## vanadium oxyphosphate (C2/m, #12), v(P)[0], P-rich
ML-r²SCAN results
ΔE_f: 11.38 eV

## non-crystalline Sb-Te-Si (38 at.% Te and 17 at.% Si, balance Sb)
ML-r2SCAN+rVV10 results
remark: a learned potential made the glass
Young modulus: 25.1 GPa

## non-crystalline YNbON (19.7 at.% Y, 17.5 at.% Nb, 41.4 at.% O and 21.3 at.% N)
ML-r2SCAN with HSE06's shift results
remark: a learned potential made the glass; this method failed a lab check
predicted Tauc bandgap E_g: 3.38 eV

## Ni3Al gate on ZrO2
ML-r²SCAN results
remark: a learned potential made the glass
unrelaxed work of separation: 2.04 J/m^2

## yttrium monosilicide(211) surface (Pnma, #62)
ML-r²SCAN results
work function: 3.46 eV

## Mg3BeSe4 (P-43m), Se vacancy, in the growth that favours it most
ML-r2SCAN with HSE06 band edges results
remark: further charges may be stable
E_form (E_F at midgap): 2.10 eV

## PbCrZrO6 (Pm)
ML-r²SCAN results
effective mass of electrons: 6.5 mₑ

## Ba3Th3SnO11 (C2/m)
ML-r²SCAN results
compression modulus: 130 GPa

## Tl2VTe3O12 (R-3m, #166), O(i), at the chemical potential limit most favorable to the defect
ML-r2SCAN with HSE06 band edges results
remark: further charges may be stable
E_form (E_F at midgap): 2.26 eV

## TiNi/H-terminated diamond(001) Schottky junction
ML-r2SCAN with HSE06 band edges results
remark: this method failed a lab check
Φ_Bn: 4.55 eV

## lanthanum nickel germanide LaNi9Ge4 (I4/mcm, #140), (310) surface plane
ML-r²SCAN results
work function: 4.18 eV

## Nb3Al9GeSe2O26 (P1), Al migration by the vacancy mechanism, charge: 2, path: the easiest
ML-r2SCAN+U on a learned potential's paths results
migration energy: 2.30 eV

## non-crystalline tin gallium germanium oxide (Ga/(Sn+Ga+Ge) = 0.37, Ge/(Sn+Ga+Ge) = 0.09)
ML-r2SCAN+rVV10 results
remark: a learned potential made the glass
energy of formation: -1.81 eV per atom

## BaHf0.75Ti0.25O3/Ba0.5Sr0.5HfO3 on LaScO3(001)
an ML model of a dielectric-dependent hybrid with spin–orbit coupling results
remark: this method failed a lab check
electron barrier from BaHf0.75Ti0.25O3 into Ba0.5Sr0.5HfO3: 1.27 eV

## strontium gallium oxide Sr4Ga6O13 (I-43m, #217)
ML-HSE06 results
predicted energy band gap: 4.28 eV

## CrPO4·H2O (C2/c), (10-1) surface
ML-r²SCAN results
E_surf: 0.82 J/m^2

## NaYHf2O6 (P2/m)
ML-r2SCAN0 results
static ε_r: 15.7

## Zr3Sb2P2(10-17) surface (R-3m, #166)
ML-r²SCAN results
work function: 4.44 eV

## yttrium hafnium oxide YHf2O3 (P-3m1, #164)
ML-PBEsol results
electrical resistivity at 300 K: 49 μΩ cm

## CsIn8P7Te2 (P-4m2, #115)
ML-HSE06 results
predicted energy band gap: 0.86 eV

## lanthanum platinum boride LaPt3B (P4mm, #99), (110) surface plane
ML-r²SCAN results
E_surf: 1.41 J/m^2

## C18H14Cl2PdS2 (P-1, #2)
ML-r2SCAN+rVV10 results
effective mass of electrons: 6.7 mₑ

## Cs2Ba4LaGe2Au8 (I4/mmm, #139)
ML-r²SCAN results
electrical resistivity at 300 K: 78 μΩ cm

## La2Si2Ag3Ge2Rh (Cm)
ML-r²SCAN results
plasma frequency: 3.69 eV